{"formula": "Bi3SbO7", "sg": "P-1", "case": "interstitial hydrogen (H_i), in the growth environment that most promotes this defect", "xc": "ML-r2SCAN with HSE06 band edges", "remark": "further charges may be stable", "formation energy with Fermi level in mid gap [eV]": 0.34}
{"formula": "ordered Hf1.5Ti0.5N", "sg": "Amm2", "xc": "ML-rev-vdW-DF2", "estimated band gap [eV]": 0.00}
{"formula": "LuBi(100) slab", "sg": "Fm-3m", "xc": "ML-r2SCAN", "work function [eV]": 3.98}
{"formula": "Ca3SrZr4O12", "sg": "Cmcm", "xc": "ML-r2SCAN", "electronic permittivity": 4.19}
{"formula": "amorphous B45Si24Ca20Al11 oxide", "xc": "ML-r2SCAN", "remark": "a learned potential made the glass", "static dielectric constant": 6.03}
{"formula": "Li4FeRhO6", "sg": "C2", "xc": "ML-r2SCAN+U", "bulk modulus [GPa]": 113}
{"formula": "YAl0.5In0.5O3/LaGa0.5Y0.5O3 on Sr0.5Pb0.5Hf0.75Sn0.25O3(001)", "xc": "an ML model of a dielectric-dependent hybrid + SOC", "remark": "this method failed a lab check", "electron barrier from the first layer into the second [eV]": 0.86}
{"formula": "amorphous Ti54Bi27Co19 oxide", "xc": "ML-r2SCAN", "remark": "a learned potential made the glass", "static dielectric constant": 28.0}
{"formula": "non-crystalline Zr0.49Ti0.37Hf0.14O2", "xc": "ML-r2SCAN+rVV10", "remark": "a learned potential made the glass", "Young's modulus [GPa]": 135}
{"formula": "Zr2Sc2TiAl4Zn", "sg": "C2/m", "xc": "ML-r2SCAN", "estimated band gap [eV]": 0.00}
{"formula": "Be2(GaO3)(OH)", "sg": "Pbca", "xc": "ML-r2SCAN", "electronic permittivity": 2.99}
{"formula": "CaYMgGa4Au4", "sg": "P1", "xc": "ML-PBEsol", "resistivity at 300 K [μΩ cm]": 26.2}
{"formula": "ZnI2F8", "sg": "P32", "case": "antisite iodine on the zinc sublattice (I_Zn)", "xc": "ML-r2SCAN with HSE06 band edges", "remark": "further charges may be stable", "transition level above valence band (+1/0) [eV]": 2.06}
{"formula": "Ti3P", "sg": "Pnma", "case": "(101) surface", "xc": "ML-PBEsol", "surface energy [J/m2]": 2.29}
{"formula": "Ir2PtSb(21-30) slab", "sg": "P-6m2", "xc": "ML-r2SCAN", "surface energy [J/m2]": 1.36}
{"formula": "FeNi3Bi2", "sg": "P-1", "xc": "ML-r2SCAN", "formation energy [eV/atom]": 0.09}
{"formula": "YScB2O6", "sg": "P-4m2", "xc": "ML-r2SCAN", "estimated band gap [eV]": 4.70}
{"formula": "PdP2(101) slab", "sg": "P41212", "case": "from the bulk band edges", "xc": "ML-HSE06", "ionization potential [eV]": 5.61}
{"formula": "amorphous Al71Te19Ca10 oxynitride with 24% N", "xc": "ML-r2SCAN with HSE06's shift", "remark": "a learned potential made the glass; this method failed a lab check", "estimated Tauc gap [eV]": 3.84}
{"formula": "ordered K0.25Rb0.75NaAgBi", "sg": "P-42m", "xc": "ML-r2SCAN+rVV10", "shear modulus [GPa]": 11.2}
{"formula": "Cu2SrCaSb2O", "sg": "Immm", "xc": "ML-HSE06", "estimated band gap [eV]": 0.00}
{"formula": "Sc2Ga2P7Ru12Au8", "sg": "P3m1", "xc": "ML-r2SCAN", "plasma frequency [eV]": 2.63}
{"formula": "BiOI monolayer/NiSi2(111)", "xc": "ML-r2SCAN+rVV10", "unrelaxed work of separation [J/m²]": 0.28}
{"formula": "Ni(111)–Pt2Si(101) (ThH2 structure) interface", "xc": "ML-r2SCAN+rVV10", "remark": "this method failed a lab check", "work of separation [J/m²]": 3.22}
{"formula": "Au5Ge2", "sg": "R-3m", "xc": "ML-r2SCAN", "plasma frequency [eV]": 6.88}
{"formula": "Cu deposited on BAs(001)", "xc": "ML-r2SCAN", "interface energy [J/m²]": 1.14}
{"formula": "Ir2VSi(331) slab", "sg": "Fm-3m", "xc": "ML-r2SCAN", "surface energy [J/m2]": 1.74}
{"formula": "NaBaGaS3", "sg": "P21/c", "xc": "ML-r2SCAN+rVV10", "estimated band gap [eV]": 3.10}
{"formula": "trigonal Pr2O2Se(0001) contacted by C15 LuIr2(100)", "xc": "ML-r2SCAN+rVV10 with HSE06 band edges", "remark": "this method failed a lab check; 4f levels left out", "electron barrier [eV]": 1.16}
{"formula": "Ta4CoSi", "sg": "Cmme", "xc": "ML-r2SCAN", "shear modulus [GPa]": 126}
{"formula": "Sr4YIn5", "sg": "P4/mmm", "xc": "ML-r2SCAN", "plasma frequency [eV]": 4.42}
{"formula": "SrLa3SbSe4", "sg": "P2/m", "case": "interstitial H, in the growth that favours it most", "xc": "ML-r2SCAN with HSE06 band edges", "remark": "further charges may be stable", "formation energy with Fermi level in mid gap [eV]": 1.03}